Learned estimates of DFT results for possibly hypothetical materials (not first-principles results).

compound & functional & remark & work of separation [J m-2] \\
\hline
two-layer RhI2 & ML-r2SCAN+rVV10 & this method failed a lab check & 0.273 \\
two-layer CuCSO3F3 & ML-r2SCAN+rVV10 & this method failed a lab check & 0.150 \\
two-layer RuPS3 & ML-r2SCAN+rVV10 & this method failed a lab check & 0.305 \\
two-layer TaOsTe4 & ML-r2SCAN+rVV10 & this method failed a lab check & 0.364 \\
two-layer GaAs2V4 & ML-r2SCAN+rVV10 & this method failed a lab check & 0.427 \\
two-layer LiI(H2O)2 & ML-r2SCAN+rVV10 & this method failed a lab check & 0.346 \\
two-layer AuI6N6H4O2 & ML-r2SCAN+rVV10 & this method failed a lab check & 0.288 \\
two-layer CoTiS3 & ML-r2SCAN+rVV10 & this method failed a lab check & 0.375 \\
two-layer VCuP2Se6 & ML-r2SCAN+rVV10 & this method failed a lab check & 0.272 \\
two-layer TlSe2I & ML-r2SCAN+rVV10 & this method failed a lab check & 0.274 \\
two-layer Ga2Te5 & ML-r2SCAN+rVV10 & this method failed a lab check & 0.280 \\
two-layer MoNI3 & ML-r2SCAN+rVV10 & this method failed a lab check & 0.216 \\
two-layer GaSnTe & ML-r2SCAN+rVV10 & this method failed a lab check & 0.243 \\
two-layer CdAl2Se4 & ML-r2SCAN+rVV10 & this method failed a lab check & 0.257 \\
two-layer Ni2SbO2 & ML-r2SCAN+rVV10 & this method failed a lab check & 0.449 \\
bilayer ScSiAs2S6 & ML-r2SCAN+rVV10 & this method failed a lab check & 0.249 \\